| formula | functional | remark | electron injection barrier [eV] |
|---|---|---|---|
| B2Hf2O7–4H-SiC interface | ML-r2SCAN with hybrid band edges | a learned potential made the glass; this method failed a lab check | 1.59 |
| Lu0.5Zn0.5O1.71N0.19–ML MoS2 interface | ML-r2SCAN with hybrid band edges | a learned potential made the glass; this method failed a lab check | 1.99 |
| HfZrO4–GaN interface | ML-r2SCAN with hybrid band edges | a learned potential made the glass; this method failed a lab check | 1.55 |
| Ga0.6Ta0.4O1.9–GaN interface | ML-r2SCAN with hybrid band edges | a learned potential made the glass; this method failed a lab check | 1.47 |
| Sr0.9Al0.1O1.05–GaN interface | ML-r2SCAN with hybrid band edges | a learned potential made the glass; this method failed a lab check | 1.24 |
| Lu0.9Si0.1O1.13N0.28–3C-SiC interface | ML-r2SCAN with hybrid band edges | a learned potential made the glass; this method failed a lab check | 2.32 |
| amorphous P0.7Ta0.3O2.5 on GaN | ML-r2SCAN with hybrid band edges | a learned potential made the glass; this method failed a lab check | 2.87 |
| Hf0.5Sc0.5O1.27N0.32–In2AsP interface | ML-r2SCAN with hybrid band edges | a learned potential made the glass; this method failed a lab check | 2.56 |